{"compound": "Ba4MnTiO8", "space_group": "Cmmm, orthorhombic", "system": "neutral vacancy on the titanium sublattice, μ_Ti at the Ti-rich limit", "method": "ML-r2SCAN+U", "formation enthalpy [eV]": 13.57}
{"compound": "Sc2Mg3Cu2", "space_group": "Cmmm, orthorhombic", "system": "neutral vacancy on the copper sublattice, μ_Cu at the Cu-rich limit", "method": "ML-r²SCAN", "formation enthalpy [eV]": 0.90}
{"compound": "TbNiGa3O7", "space_group": "Cmme, orthorhombic", "system": "neutral vacancy on the oxygen sublattice, μ_O at the O-rich limit", "method": "ML-r²SCAN", "formation enthalpy [eV]": 4.15}
{"compound": "ZrMnAs2", "space_group": "Immm, orthorhombic", "system": "neutral vacancy on the zirconium sublattice, μ_Zr at the Zr-rich limit", "method": "ML-r²SCAN", "formation enthalpy [eV]": 3.36}
{"compound": "CaCrO4", "space_group": "Cmcm, orthorhombic", "system": "neutral vacancy on the chromium sublattice, μ_Cr at the Cr-rich limit", "method": "ML-r²SCAN", "formation enthalpy [eV]": 10.83}
{"compound": "Cr3In2S2", "space_group": "R-3m, rhombohedral", "system": "neutral vacancy on the sulfur sublattice, μ_S at the S-rich limit", "method": "ML-r²SCAN", "formation enthalpy [eV]": 3.06}
{"compound": "Hf3MoN6", "space_group": "Pna2_1, orthorhombic", "system": "neutral vacancy on the nitrogen sublattice, μ_N at the N-rich limit", "method": "ML-r²SCAN", "formation enthalpy [eV]": 1.97}
{"compound": "Li2NiHfO4", "space_group": "Pmn2_1, orthorhombic", "system": "neutral vacancy on the oxygen sublattice, μ_O at the O-rich limit", "method": "ML-r2SCAN+U", "formation enthalpy [eV]": 5.87}